Estimates, from a fitted model

For each compound: ML-estimated band-gap energy [electronvolts]; ML-estimated volume modulus [GPa]
Cr1 Ru1 Te3 is 0.03, 50
As1 Br1 S1 is 2.40, 14.5
Na2 O10 Tb2 Ti3 is 3.36, 147
Al0.4Y0.6N is 3.11, 152
Fe₀.₇₅Mn₀.₂₅BiS₂O₉ is 2.34, 57
BaGeN2 is 3.27, 102
AgInCo4S8 (F-43m) is 0.67, 101
Cu₀.₃Cd₀.₇Se is 1.16, 56